Formula  Space group  Case  Theory  Remark  Result
Zr0.64Hf0.16Al0.12Si0.08O0.91N0.687 glass  -  -  ML-DFT-r2SCAN  a learned potential made the glass  εs 24.1
(121) Ti3Si surface  P42/n  -  ML-DFT-PBEsol  -  surface energy per unit area 2.28 J m-2
CdAs2(100)/ScVO4(100) heterojunction  -  -  ML-r2SCAN+rVV10 with HSE06 band edges  -  valence band step from ScVO4 to CdAs2 3.62 eV
P-3m1 Ta2C(01-11) on C2/c Ta2O5(111)  -  -  ML-r2SCAN+rVV10  this method failed a lab check  work of separation (WoS) 2.09 J m-2
Mg70N30 glass (at.%, 2.952 g/cc)  -  -  ML-DFT-r2SCAN  a learned potential made the glass  εs 14.3
cubic ZrO2(110)/AlInAs2(112) [zincblende (110)] heterojunction  -  -  ML-r2SCAN+rVV10 with HSE06 band edges  -  valence band step from AlInAs2 to ZrO2 -3.50 eV
Al3GaAg2As2S4  P2  -  ML-r2SCAN+rVV10  -  formation energy per atom -0.71 eV atom⁻¹
a-HfO2 with a crystalline YZrN2 metal gate, with 4.5 O/nm² at the interface  -  -  ML-DFT-r2SCAN  a learned potential made the glass; this method failed a lab check  effective metal work function 4.03 eV
SrAl5Ga2Ge3  Pm-3m  -  ML-revTPSS  -  estimated energy gap 0.00 eV
AgGa3TeSe4  P1  point defect V_{Ag}^0, Ag-rich regime  ML-r2SCAN+rVV10  -  formation energy 0.85 eV
copper containing dissolved yttrium at 750 kelvin  -  -  ML-DFT-r2SCAN  -  grain boundary segregation free energy -1.42 eV
La2Hf2O7(110)/ZnPtF6(01-12) heterojunction  -  -  ML-r2SCAN+rVV10 with HSE06 band edges  -  valence band step from ZnPtF6 to La2Hf2O7 1.96 eV
bilayer TaCo2S3  -  -  ML-r2SCAN+rVV10  this method failed a lab check  reversible work of separation per unit interface area 0.337 J m-2
(010) IrSb2 surface  P21/c  from the bulk band edges  ML-DFT-r2SCAN  -  IP 5.08 eV
TaC(100)/ML GeSe  -  -  ML-r2SCAN+rVV10  -  ideal work of separation (unrelaxed) 0.90 J m-2
Sr2TaNb3Pb2S10  P4/nmm  Pb vacancy  ML-r2SCAN with HSE06 band edges  further charges may be stable  donor level (+/0) above Ev 0.09 eV
SrGa2SbP2Ir2  I4/mmm  -  ML-DFT-r2SCAN  -  estimated energy gap 0.00 eV
Ti in Ir at 500 K  -  -  ML-DFT-r2SCAN  -  grain boundary segregation free energy -0.22 eV
Ge(110)/SiC(110) [F-43m] heterojunction  -  -  ML-r2SCAN+rVV10 with HSE06 band edges  -  valence band step from SiC to Ge 1.79 eV
K2SrMgCl6  Fm-3m  -  ML-r2SCAN+rVV10  -  hole effective mass mp* 2.13 m0
(SiO2)0.491(TiO2)0.366(La2O3)0.143 glass  -  -  ML-DFT-HSE06  a learned potential made the glass  estimated band gap (tail states included) 4.68 eV
Lu3NbO7  Cm  point defect V_{Nb}^0, Nb-rich regime  ML-DFT-r2SCAN  -  formation energy 15.08 eV
In  I4/mmm  dilute Pt solute  ML-DFT-r2SCAN  -  solution enthalpy referenced to the pure solute element -0.41 eV
Bi4As6O15  P2/c  -  ML-r2SCANh  without LO-TO splitting  maximum zone-center phonon frequency (no LO-TO splitting) 825 1/cm